Learned estimates of DFT results for materials that may not exist (not calculations).

| Compound | Space group | System | Method | Remark | Result |
|---|---|---|---|---|---|
| NaLaMo2O8 | I-4, No. 82 | substitutional N impurity at the O site, in the growth regime where the defect forms most readily | ML-r²SCAN with HSE06 band edges | further charges may be stable | formation energy for EF in the middle of the band gap 2.8 eV |
| Ca4TiN4 | P21/c, No. 14 | Ca self-interstitial, in the growth regime where the defect forms most readily | ML-r²SCAN with HSE06 band edges | further charges may be stable | formation energy for EF in the middle of the band gap 1.6 eV |
| Sr(BF4)F | C2/c, No. 15 | F self-interstitial, in the growth regime where the defect forms most readily | ML-r²SCAN with HSE06 band edges | further charges may be stable | formation energy for EF in the middle of the band gap -0.3 eV |
| MgB4 | Pnma | Si on B's site, in the growth that favours it most | ML-r²SCAN with HSE06 band edges | further charges may be stable | formation energy for EF in the middle of the band gap 2.3 eV |
| BaSiAs2S6 | P21/c, No. 14 | missing As atom, in the growth regime where the defect forms most readily | ML-r²SCAN+rVV10 with HSE06 band edges | further charges may be stable | formation energy for EF in the middle of the band gap 1.1 eV |
| Sr3Sc2O6 | I4/mmm, No. 139 | substitutional S impurity at the O site, in the growth regime where the defect forms most readily | ML-r²SCAN with HSE06 band edges | further charges may be stable | formation energy for EF in the middle of the band gap 1.5 eV |
| SiAsSe | P21/c, No. 14 | As-on-Si antisite defect, in the growth regime where the defect forms most readily | ML-r²SCAN+rVV10 with HSE06 band edges | further charges may be stable | formation energy for EF in the middle of the band gap 1.1 eV |
| SiS2 | P-3m1, No. 164 | Pt interstitial defect | an ML model of the study of a defect (r²SCAN+rVV10, against HSE06's band edges) | further charges may be stable | defect formation enthalpy at mid-gap EF under the growth conditions most favourable to the defect 1.7 eV |
| Pd2CO4 | I4/mmm, No. 139 | substitutional As impurity at the C site, in the growth regime where the defect forms most readily | ML-r²SCAN with HSE06 band edges | further charges may be stable | formation energy for EF in the middle of the band gap 2.1 eV |
| AgInCdSiTe4 | I-4, No. 82 | missing Ag atom, in the growth regime where the defect forms most readily | ML-r²SCAN+rVV10 with HSE06 band edges | further charges may be stable | formation energy for EF in the middle of the band gap -0.1 eV |
| BaSi2 | Pnma, No. 62 | substitutional N impurity at the Si site, in the growth regime where the defect forms most readily | ML-r²SCAN with HSE06 band edges | further charges may be stable | formation energy for EF in the middle of the band gap 2.0 eV |
| Bi2Te2S | R-3m | Ga on Bi's site, in the growth that favours it most | ML-r²SCAN+rVV10 with HSE06 band edges | further charges may be stable | formation energy for EF in the middle of the band gap 0.8 eV |
| SrIn2Se4 | Fddd, No. 70 | substitutional La impurity at the Sr site, in the growth regime where the defect forms most readily | ML-r²SCAN+rVV10 with HSE06 band edges | further charges may be stable | formation energy for EF in the middle of the band gap -0.2 eV |
| Rb4Th2(P2Se6)3 | P-1, No. 2 | substitutional F impurity at the Se site, in the growth regime where the defect forms most readily | ML-r²SCAN+rVV10 with HSE06 band edges | further charges may be stable | formation energy for EF in the middle of the band gap 1.1 eV |
| Y3InO6 | R-3 | Sr on In's site, in the growth that favours it most | ML-r²SCAN with HSE06 band edges | further charges may be stable | formation energy for EF in the middle of the band gap 0.6 eV |
| Ag2MgSiTe4 | I-42m, No. 121 | substitutional Rh impurity at the Mg site, in the growth regime where the defect forms most readily | ML-r²SCAN+rVV10 with HSE06 band edges | further charges may be stable | formation energy for EF in the middle of the band gap 1.7 eV |
| BeZn2P2 | I-42d, No. 122 | missing Be atom, in the growth regime where the defect forms most readily | ML-r²SCAN with HSE06 band edges | further charges may be stable | formation energy for EF in the middle of the band gap 0.3 eV |
| YInO3 | P63cm, No. 185 | substitutional Pd impurity at the Y site, in the growth regime where the defect forms most readily | ML-r²SCAN with HSE06 band edges | further charges may be stable | formation energy for EF in the middle of the band gap 2.2 eV |
| InGa2AlO6 | C2/c | interstitial Cu | an ML model of the study of a defect (r²SCAN, against HSE06's band edges) | further charges may be stable | defect formation enthalpy at mid-gap EF under the growth conditions most favourable to the defect 1.8 eV |
| CaAg(CO3)2 | C2/c, No. 15 | Ag self-interstitial, in the growth regime where the defect forms most readily | ML-r²SCAN with HSE06 band edges | further charges may be stable | formation energy for EF in the middle of the band gap 1.2 eV |
| K4MgP14 | Pnma, No. 62 | missing P atom, in the growth regime where the defect forms most readily | ML-r²SCAN with HSE06 band edges | further charges may be stable | formation energy for EF in the middle of the band gap 1.6 eV |
| BeCdGe2P4 | I-4 | Dy on Cd's site, in the growth that favours it most | ML-r²SCAN with HSE06 band edges | further charges may be stable | formation energy for EF in the middle of the band gap 2.3 eV |
| BeZnSi2As4 | I-4, No. 82 | substitutional B impurity at the Si site | an ML model of the study of a defect (r²SCAN, against HSE06's band edges) | further charges may be stable | defect formation enthalpy at mid-gap EF under the growth conditions most favourable to the defect 0.5 eV |
| ScGeTe3 | P-31m, No. 162 | substitutional Cr impurity at the Ge site, in the growth regime where the defect forms most readily | ML-r²SCAN+rVV10 with HSE06 band edges | further charges may be stable | formation energy for EF in the middle of the band gap 1.1 eV |
| SrCu2GeS4 | P3121, No. 152 | missing Cu atom, in the growth regime where the defect forms most readily | ML-r²SCAN with HSE06 band edges | further charges may be stable | formation energy for EF in the middle of the band gap -0.1 eV |
| ordered Ga0.5Al0.5Sb | R3m, No. 160 | substitutional Si impurity at the Ga site | an ML model of the study of a defect (r²SCAN, against HSE06's band edges) | further charges may be stable | defect formation enthalpy at mid-gap EF under the growth conditions most favourable to the defect 0.7 eV |
| Ag2BeSnS4 | I-4, No. 82 | substitutional Li impurity at the Be site, in the growth regime where the defect forms most readily | ML-r²SCAN with HSE06 band edges | further charges may be stable | formation energy for EF in the middle of the band gap 0.3 eV |
| Na2GeO2(OH)2·4H2O | P-1, No. 2 | missing O atom, in the growth regime where the defect forms most readily | ML-r²SCAN+rVV10 with HSE06 band edges | further charges may be stable | formation energy for EF in the middle of the band gap 1.2 eV |
| BN | F-43m, No. 216 | substitutional C impurity at the N site | an ML model of the study of a defect (r²SCAN, against HSE06's band edges, with one trapped carrier's self-interaction removed) | further charges may be stable | defect formation enthalpy at mid-gap EF under the growth conditions most favourable to the defect 0.7 eV |
| ordered W0.5Mo0.5TeSe | P-6m2, No. 187 | substitutional Re impurity at the Mo site, in the growth regime where the defect forms most readily | ML-r²SCAN+rVV10 with HSE06 band edges | further charges may be stable | formation energy for EF in the middle of the band gap 0.5 eV |
| BiNbO4 | P-1, No. 2 | substitutional Ti impurity at the Nb site, in the growth regime where the defect forms most readily | ML-r²SCAN with HSE06 band edges | further charges may be stable | formation energy for EF in the middle of the band gap -0.5 eV |
| CaIn2O4 | P21/m, No. 11 | substitutional F impurity at the O site, in the growth regime where the defect forms most readily | ML-r²SCAN with HSE06 band edges | further charges may be stable | formation energy for EF in the middle of the band gap -0.4 eV |